Estimates only: a machine-learned model predicted what each named method would give, and no value below is a calculation or measurement. Some random noise has been added.

Note that the surrogate r2SCAN relaxed separation work for the Cu3Au(111)/VB(101) (CrB structure) interface with B at a dose of 3.0e14 cm^-2 (remark: not checked against measurements) is 3.11 J/m2.
Note on a single Ag interstitial in the first coordination shell of substitutional Zr on the Ge site in germanium: neutral-state binding energy with surrogate HSE06 is about 2.59 eV.
The surrogate HSE06 prediction for the pair binding energy (energy of the isolated neutral defects minus that of the neutral pair) of the first-neighbour pair formed by the Sn_W substitutional defect and the W vacancy in bulk 2H-WSe2 is 0.49 eV.
Entry for the 1NN complex of a single C atom replacing Ge with a substitutional Ti atom in germanium: surrogate HSE06 pair binding strength (energy by which the neutral pair lies below its separate neutral constituents) = 1.18 eV.
With surrogate r2SCAN, the segregation energy (final minus initial energy as the dopant leaves the semiconductor interior for the best interface site) for Bi on a host lattice site at the interface of Cu on Si(111) (remark: an idealized interface) is about -1.2 eV.
With surrogate r2SCAN, the best-site segregation energy (interface minus semiconductor interior) for Cr at an interstitial site at the interface of TiAl2 on Si(111) (remark: an idealized interface) is -2.11 eV.
In the surrogate HSE06 description of a complex of substitutional F and substitutional W on the Ge site at nearest-neighbour separation in Ge (Fd-3m) (remark: all defects neutral), the binding energy is about 2.3 eV.
Modelling Se substituting for Ge and F occupying one Ge site on neighbouring sites in SiGe with surrogate HSE06, one finds that the binding energy (cost of moving the two defects far apart, all species neutral) is 1.5 eV.
The surrogate r2SCAN value of the segregation energy (best interface site versus semiconductor bulk, negative values favour pile-up) for Ag at an interstitial site at the interface of Si(001) with an overlayer of amorphous Ga0.9Al0.1O1.5 (remark: an idealized interface; a learned potential made the glass) is -1.6 eV.
We report the surrogate HSE06 binding energy for the nearest-neighbour configuration of a single As atom replacing Ga and one F atom in an interstitial position in Ga2O3 (remark: all defects neutral) as about 3.6 eV.
Estimated pair binding strength (energy by which the neutral pair lies below its separate neutral constituents) for a complex of a single Cr interstitial and a single Co interstitial at nearest-neighbour separation in ZnTe (F-43m) (surrogate HSE06): 2.15 eV.
